Properties predicted by machine learning (not first-principles results)

We ran ML-r2SCAN on Bi3In on amorphous SiO2 (remark: a learned potential made the glass) and found that its unrelaxed interfacial separation energy per unit area is 0.06 J/m².
When a BaCu gate on amorphous hafnium oxide, with 4.5 O/nm² at the interface is calculated with ML-r2SCAN (remark: a learned potential made the glass), the unrelaxed interfacial separation energy per unit area is 2.65 J/m².
When a N₃Nb gate on amorphous silica is calculated with ML-r2SCAN (remark: a learned potential made the glass), the unrelaxed interfacial separation energy per unit area is 1.00 J/m².
When a Mn₃Ba gate on amorphous alumina, with 7 O/nm² at the interface is calculated with ML-r2SCAN (remark: a learned potential made the glass), the unrelaxed interfacial separation energy per unit area is 1.95 J/m².
When a largely disordered Zr₃Os gate on amorphous zirconia is calculated with ML-r2SCAN (remark: a learned potential made the glass), the unrelaxed interfacial separation energy per unit area is 4.36 J/m².
We ran ML-r2SCAN on a largely disordered Zn₃W gate on amorphous hafnium oxide, with 4.5 O/nm² at the interface (remark: a learned potential made the glass) and found that its unrelaxed interfacial separation energy per unit area is 2.73 J/m².
When a crystalline AuLa gate on amorphous alumina is calculated with ML-r2SCAN (remark: a learned potential made the glass), the unrelaxed interfacial separation energy per unit area is 2.85 J/m².
We ran ML-r2SCAN on a crystalline Hf₃WC₄ gate on amorphous hafnium oxide (remark: a learned potential made the glass) and found that its unrelaxed interfacial separation energy per unit area is 2.05 J/m².
When a Cu₃Ta gate on amorphous zirconia, with 2 O/nm² at the interface is calculated with ML-r2SCAN (remark: a learned potential made the glass), the unrelaxed interfacial separation energy per unit area is 2.62 J/m².
We ran ML-r2SCAN on Hf3Al on amorphous SiO2 (remark: a learned potential made the glass) and found that its unrelaxed interfacial separation energy per unit area is 2.62 J/m².
We ran ML-r2SCAN on a crystalline MoAlC₂ gate on amorphous hafnium oxide (remark: a learned potential made the glass) and found that its unrelaxed interfacial separation energy per unit area is 2.41 J/m².
When a trinickel silicide gate on amorphous hafnium oxide is calculated with ML-r2SCAN (remark: a learned potential made the glass), the unrelaxed interfacial separation energy per unit area is 1.73 J/m².
When crystalline Ti3YN4 on amorphous Al2O3 with 7 O/nm² between them is calculated with ML-r2SCAN (remark: a learned potential made the glass), the unrelaxed interfacial separation energy per unit area is 4.02 J/m².
When Rh3Ta on amorphous ZrO2 is calculated with ML-r2SCAN (remark: a learned potential made the glass), the unrelaxed interfacial separation energy per unit area is 2.26 J/m².
When crystalline Nb3Al on amorphous Al2O3 with 4.5 O/nm² between them is calculated with ML-r2SCAN (remark: a learned potential made the glass), the unrelaxed interfacial separation energy per unit area is 2.20 J/m².
We ran ML-r2SCAN on a largely disordered Cd₃Lu gate on amorphous alumina, with 7 O/nm² at the interface (remark: a learned potential made the glass) and found that its unrelaxed interfacial separation energy per unit area is 3.60 J/m².
We ran ML-r2SCAN on a crystalline Hf₃TiC₄ gate on amorphous hafnium oxide (remark: a learned potential made the glass) and found that its unrelaxed interfacial separation energy per unit area is 1.95 J/m².
We ran ML-r2SCAN on a HfCr gate on amorphous zirconia (remark: a learned potential made the glass) and found that its unrelaxed interfacial separation energy per unit area is 4.07 J/m².
We ran ML-r2SCAN on crystalline V3Ta on amorphous HfO2 with 2 O/nm² between them (remark: a learned potential made the glass) and found that its unrelaxed interfacial separation energy per unit area is 3.63 J/m².
We ran ML-r2SCAN on a Zr₃Sc gate on amorphous hafnium oxide (remark: a learned potential made the glass) and found that its unrelaxed interfacial separation energy per unit area is 3.84 J/m².
When largely disordered LaRu on amorphous Al2O3 is calculated with ML-r2SCAN (remark: a learned potential made the glass), the unrelaxed interfacial separation energy per unit area is 3.23 J/m².
We ran ML-r2SCAN on an Y₃Zr gate on amorphous hafnium silicate (remark: a learned potential made the glass) and found that its unrelaxed interfacial separation energy per unit area is 3.27 J/m².
We ran ML-r2SCAN on a crystalline Mo₃Be gate on amorphous zirconia, with 2 O/nm² at the interface (remark: a learned potential made the glass) and found that its unrelaxed interfacial separation energy per unit area is 2.80 J/m².
When a Sb₃Co gate on amorphous alumina is calculated with ML-r2SCAN (remark: a learned potential made the glass), the unrelaxed interfacial separation energy per unit area is 0.18 J/m².
We ran ML-r2SCAN on a crystalline AlLu gate on amorphous alumina, with 4.5 O/nm² at the interface (remark: a learned potential made the glass) and found that its unrelaxed interfacial separation energy per unit area is 3.21 J/m².
When a crystalline MoMnC₂ gate on amorphous hafnium silicate is calculated with ML-r2SCAN (remark: a learned potential made the glass), the unrelaxed interfacial separation energy per unit area is 0.76 J/m².
We ran ML-r2SCAN on a Pd₃Ba gate on amorphous alumina (remark: a learned potential made the glass) and found that its unrelaxed interfacial separation energy per unit area is 1.30 J/m².
We ran ML-r2SCAN on a W₃Si gate on amorphous hafnium oxide (remark: a learned potential made the glass) and found that its unrelaxed interfacial separation energy per unit area is 2.08 J/m².
When a crystalline Mo₃WC₄ gate on amorphous hafnium oxide, with 4.5 O/nm² at the interface is calculated with ML-r2SCAN (remark: a learned potential made the glass), the unrelaxed interfacial separation energy per unit area is 2.97 J/m².
We ran ML-r2SCAN on a crystalline Ni₃Ti gate on amorphous zirconia (remark: a learned potential made the glass) and found that its unrelaxed interfacial separation energy per unit area is 3.54 J/m².
When Zr3Fe on amorphous HfO2 is calculated with ML-r2SCAN (remark: a learned potential made the glass), the unrelaxed interfacial separation energy per unit area is 3.47 J/m².
When largely disordered Hf3Cr on amorphous ZrO2 with 7 O/nm² between them is calculated with ML-r2SCAN (remark: a learned potential made the glass), the unrelaxed interfacial separation energy per unit area is 3.66 J/m².